# Machine-learning estimates for known or invented materials

- Na5MnZrNbO5F6 (P4): ML-PBEsol+U static dielectric constant κ 29.8
- Ca2MnSi4Ru2O16 (P21), neutral Mn-site vacancy, manganese-rich environment: ML-r2SCAN+U defect formation energy 7.09 eV
- Al0.875Ga0.125N/Cd0.125Zn0.875O on ZnO(0001): ML-HSE06 with spin–orbit coupling (remark: this method failed a lab check) CBO (Cd0.125Zn0.875O − Al0.875Ga0.125N) -1.58 eV
- Sr2TiTa3N6(10-10) (P63/mcm): ML-r2SCAN E_vac − E_F 2.72 eV
- Ti2CN (I41/amd), neutral Ti-site vacancy, titanium-rich environment: ML-r2SCAN defect formation energy 5.58 eV
- Rb4CuSi2Se7(10-1) (P-1), from the bulk band edges: ML-r2SCAN VBM depth below vacuum 4.06 eV
- Ia-3 Lu2O3(110) on Fd-3m Mg2GeO4(110): ML-r2SCAN+rVV10 (remark: this method failed a lab check) ideal work of separation 2.35 J m-2
- β-Al0.75In0.5Ga0.75O3/β-Al0.25In0.25Ga1.5O3 heterojunction, (−201) orientation, at the in-plane lattice constant of β-Al0.5In0.25Ga1.25O3: an ML model of a dielectric-dependent hybrid with spin–orbit coupling (remark: this method failed a lab check) VBO (β-Al0.75In0.5Ga0.75O3 − β-Al0.25In0.25Ga1.5O3) 0.16 eV